compound  space group  theory  direction-averaged linear expansion coefficient αL(300 K) computed with the r2SCAN functional [ppm/K]
Hf3Ta3Co4Si2  Fm-3m, cubic  ML-r2SCAN, quasi-harmonic to first order  7.0